# Approximate values from a learned model for real and hypothetical materials (not calculations)

Calculations on Ba3ZrS5 (P2/m) with ML-r2SCAN and r2SCAN+rVV10 yield a static ε<sub>r</sub> of 28.1.
With ML-DFT (r2SCAN), we obtain for LuSc(AsO<sub>4</sub>)<sub>2</sub> (No. 119) a static ε<sub>r</sub> of 11.8.
Calculations on Tl3NbO4 (R-3m) with ML-DFT (r2SCAN) yield a static ε<sub>r</sub> of 22.7.
With ML-HSEsol, we obtain for the iron hafnium oxide Fe<sub>2</sub>Hf<sub>2</sub>O<sub>7</sub> (No. 2) a static ε<sub>r</sub> of 20.2.
Calculations on CrOCl (No. 63) with ML-r2SCAN+U+rVV10 and HSE06 yield a static ε<sub>r</sub> of 6.42.
With ML-r2SCAN+U and HSE06, we obtain for the barium cobalt oxide Ba<sub>3</sub>Co<sub>2</sub>O<sub>6</sub> (No. 15) a static ε<sub>r</sub> of 17.6.
Calculations on Sr7Cl2F12 (P-6) with ML-DFT (r2SCAN) yield a static ε<sub>r</sub> of 9.0.
Calculations on the gadolinium thorium oxide Gd<sub>2</sub>Th<sub>2</sub>O<sub>7</sub> (No. 199) with ML-DFT (r2SCAN) yield a static ε<sub>r</sub> of 22.9.
Calculations on CsAlTe2 (C2/c) with ML-hybrid DFT (HSE06) yield a static ε<sub>r</sub> of 7.9.
With ML-DFT (r2SCAN), we obtain for CsLi<sub>2</sub>Cl<sub>3</sub>·2H<sub>2</sub>O (No. 15) a static ε<sub>r</sub> of 6.32.
With ML-DFT (r2SCAN), we obtain for Zn<sub>2</sub>Si<sub>3</sub>O<sub>8</sub> (No. 31) a static ε<sub>r</sub> of 6.24.
Calculations on the rubidium chromium telluride RbCrTe<sub>2</sub> (No. 187) with ML-r2SCAN and HSE06 yield a static ε<sub>r</sub> of 11.0.